Sc4Al8C3N3 (P1); ML-r2SCAN; heat of formation -0.86 eV per atom
Ga0.9375Al0.0625As/Al0.75Ga0.25As0.875P0.125 heterojunction, pseudomorphic on In0.8125Ga0.1875P(001); ML-HSE06 with spin–orbit coupling (remark: this method failed a lab check); barrier height for electrons going from Al0.0625Ga0.9375As to Al0.75Ga0.25As0.875P0.125 0.28 eV
amorphous Si0.73B0.15Al0.12O0.3N1.05; ML-r2SCAN+rVV10 (remark: a learned potential made the glass); formation energy -1.42 eV per atom
La2PdGa8 (P4/mmm), La_Pd + Pd_La antisite pair, charge: 0; ML-r2SCAN; energy cost of swapping two nearby atoms 2.80 eV
amorphous B52Hf22La16Ti10 oxide; ML-r2SCAN+rVV10 (remark: a learned potential made the glass); density 4.98 g/cm3
Hf10Mo3C6N36 (C2/m); ML-r2SCAN; incompressibility 120 GPa
BiH5Te4(010) (Immm); ML-r2SCAN+rVV10; surface energy γ 0.17 J m⁻²
Hf5Si2(11-3) (C2/c); ML-r2SCAN; surface energy γ 2.09 J m⁻²
ordered Mg0.25Cd0.75SnGe3N3 (Cmc2_1), neutral N vacancy, under nitrogen-rich conditions; ML-r2SCAN; defect formation enthalpy ΔHf 1.53 eV
RbPb4 (I4/mmm); ML-r2SCAN+rVV10; estimated Eg 0.00 eV
Rb2NpSnTe4 (P-1); ML-r2SCAN+rVV10; incompressibility 23.7 GPa
amorphous Zr55Na29Nb16 (at.%); ML-r2SCAN (remark: a learned potential made the glass); density 4.88 g/cm3
Cd0.1875Mg0.8125S0.6875Se0.3125/zinc selenide heterojunction, pseudomorphic on Zn0.6875Cd0.3125Se(001); ML-HSE06 with spin–orbit coupling (remark: this method failed a lab check); barrier height for electrons going from Cd0.1875Mg0.8125S0.6875Se0.3125 to ZnSe -0.26 eV
NaSi2As3 (P42/nmc), (118) surface; ML-r2SCAN; surface energy γ 0.45 J m⁻²
YZr2Si2(210) (P4/mbm); ML-r2SCAN; work function Φ 3.61 eV
Ni3Al on AlP(001); ML-r2SCAN with HSE06 band edges (remark: this method failed a lab check); barrier height ΦBn 0.72 eV
bilayer Ta2PtSe6; ML-r2SCAN+rVV10 (remark: this method failed a lab check); ideal work of separation 0.343 J m⁻²
tungsten (110)/strontium molybdate (001); ML-r2SCAN+rVV10 (remark: this method failed a lab check); work of separation W_sep 1.58 J m⁻²
La2Gd2Cu2TiO10 (P21/c), at 300 K; ML-r2SCAN+U; isotope-pure lattice thermal conductivity (LTC) 2.78 W m-1 K-1
amorphous La0.47Al0.34Y0.19O0.81N0.46; an ML model of a learned potential; density 5.08 g/cm3
amorphous Bi62Si22Cu10Zr6 oxide; ML-r2SCAN with HSE06's shift (remark: a learned potential made the glass; this method failed a lab check); estimated optical band gap (Tauc) 3.52 eV
antimony (0001)/Pt-terminated PtCoO2 (0001); ML-r2SCAN+rVV10 (remark: this method failed a lab check); work of separation W_sep 3.05 J m⁻²
Ag3In2Sn2 (C2/m); ML-r2SCAN; plasma frequency 6.38 eV
Co2Cu3 (P-3m1), (01-11) surface; ML-r2SCAN; surface energy γ 1.88 J m⁻²
Cd3Cr9S16 (P-4m2), neutral S vacancy, under sulfur-rich conditions; ML-HSE06; defect formation enthalpy ΔHf 2.72 eV
WV3Al2 (P4/mmm); ML-r2SCAN; shear modulus G 92 GPa
La6Co5Ni3IrPt7 (R-3m); ML-r2SCAN; shear modulus G 44.2 GPa
Ga3Tl (I4/mmm); ML-r2SCAN; incompressibility 43.9 GPa
La2Al4GaPd6 (P-3); ML-r2SCAN; estimated Eg 0.00 eV
amorphous Si18Te6Se76 (at.%); ML-r2SCAN+rVV10 (remark: a learned potential made the glass); formation energy -0.18 eV per atom
amorphous Si0.85Y0.13Al0.02O0.56N0.91; ML-r2SCAN+rVV10 (remark: a learned potential made the glass); density 3.22 g/cm3
BaSrGeO3(CN2) (Cc); ML-r2SCAN; heat of formation -1.86 eV per atom